Machine-learning estimates, not calculations

formula & symmetry & system & method & remark & result \\
\hline
β-Ga2O3 & - & Mo on the Ga sublattice adjacent to one Mo atom in place of a host Ga atom & estimated HSE06 & shallow levels aren't counted & energy of the +2/+1 transition below the conduction band bottom 1.46 eV \\
m-HfO2 & - & Sc on Hf's site next to Se on O's site & ML-HSE06 & shallow levels aren't counted & transition level below conduction band (+3/+1) 4.21 eV \\
wurtzite GaN & - & As substituting for Ga paired with F at a site normally held by N at nearest-neighbour distance & ML-predicted HSE06 & shallow levels aren't counted & E_C − ε(+4/+2) 2.52 eV \\
zinc-blende AlAs & - & 1NN complex of C substituting for As with an interstitial F atom & ML-HSE06 & shallow levels aren't counted & depth of the 0/-2 level below the CBM 0.87 eV \\
monoclinic ZrO2 & P21/c & 1NN complex of the Mn interstitial with Ag substituting for Zr & ML-estimated HSE06 & shallow levels aren't counted & distance of the +4/+3 level below the conduction band 5.13 eV \\
In0.5Ga0.5As, with In and Ga in alternate (001) planes (the real alloy is mostly random) & - & 1NN complex of the Si_Ga substitutional defect with the Nb-on-In substitution & ML-predicted HSE06 & shallow levels aren't counted & transition level below conduction band (+3/+1) 0.59 eV \\
sinoite (Si2N2O) & - & As on N's site next to interstitial Ni & ML-estimated HSE06 & shallow levels aren't counted & +1/0 transition level relative to the CBM (downward) 4.21 eV \\
zinc-blende ZnSe & - & Al_Zn substitutional defect with the Ni interstitial as its nearest neighbour & ML-predicted HSE06 & shallow levels aren't counted & +2/+1 level below the conduction band minimum 1.88 eV \\
silicon & - & N on Si's site next to Pd on Si's site & ML-predicted HSE06 & shallow levels aren't counted & 0/-1 level below the conduction band minimum 0.52 eV \\
hafnon (HfSiO4) & - & single Ga atom replacing Hf next to an extra F atom between lattice sites & ML-HSE06 & shallow levels aren't counted & distance of the 0/-1 level below the conduction band 5.6 eV \\
zinc-blende SiGe & - & B_Ge-Li_Si complex, an ordered alloy & ML-HSE06 & shallow levels aren't counted & 0/-1 level below the conduction band minimum 0.88 eV \\
crystalline InGaZnO4, with Ga and Zn ordered in rows & - & Mg_Zn-Na_Ga complex & ML-predicted HSE06 & shallow levels aren't counted & ε(+1/0) measured down from the conduction band edge 2.84 eV \\
zinc-blende InP & - & Se substituting for P and the Be interstitial side by side & estimated HSE06 & shallow levels aren't counted & energy of the +3/+1 transition below the conduction band bottom 0.53 eV \\
bixbyite In2O3 & - & complex of Li substituting for In and the Ca_In substitutional defect at nearest-neighbour separation & estimated HSE06 & shallow levels aren't counted & E_C − ε(-1/-2) 0.93 eV \\
cubic BN & - & 1NN complex of Ba at a site normally held by B with La occupying one B site & estimated HSE06 & shallow levels aren't counted & transition level below conduction band (+3/+2) 5.76 eV \\
wurtzite BeO & - & 1NN complex of Sc at a site normally held by Be with Y occupying one Be site & surrogate HSE06 & shallow levels aren't counted & CBM-referenced depth of ε(0/-1) 1.29 eV \\